Estimates, from a fitted model

Columns: ML-estimated phonon thermal conductivity [W/(m K)]; ML-estimated volume per atom [Å³]; ML-estimated thermal conductivity [W/mK]; ML-estimated bulk modulus [GPa]; ML-estimated rigidity modulus [GPa]
Ba3As4Se4: 0.9 30.1 1.1 33 17.7
Sr2MnP2: 2.6 25.4 2.3 50 30.7
Eu3Ag3P3Pd2Se11: 0.50 24.5 0.64 41 16.2
Cs2HgGe3Se8: 0.41 31.2 0.46 18 10.0
Y0.855La0.045Os4Sb12 (Im-3, No. 204): 1.6 23.4 2.2 110 57
HoMg4: 2.6 24.8 27 42 21.4
ScOs4P12: 9 15.04 7.6 190 108
GdFeNi4: 7.2 13.97 25 140 60
BaCo2: 3.1 20.5 8 55 16.2
SrMg2Te2: 2.6 30.5 4.0 36 19.4
ZnCo3Sn2Se4: 2.4 18.79 1.7 75 40.0
AlK7Cd9Te14: 0.41 34.4 0.52 20 9.3
BaZn0.02Cd1.98Sb2: 1.3 31.4 1.5 40 19.9
CsAg2BiSe3: 0.30 29.1 0.21 24 11.4
Li3LaSb2: 2.5 22.7 2.4 44 32.8
SrAg2Se2: 0.9 24.3 0.9 51 20.8
NaScS1.5Se0.5: 3.7 20.9 3.0 53 33.2
Cu0.3Ag0.7InTe2 (I-42d, No. 122): 1.5 31.8 1.4 37 15.8
SmNi4Sb12: 1.8 22.7 10 90 46.2
Ta0.81CoSb0.92Bi0.08: 2.8 17.79 3.9 150 73
Ca3Ge0.5Sr1.5P4: 1.5 25.0 1.4 52 30.9
Sb2Te0.79P0.21Ru: 1.8 23.6 2.7 90 46.7
BaSnSb2: 1.1 35.5 1.2 38 17.0
YAgP2 (P4/nmm, No. 129): 3.7 18.79 21 90 49.8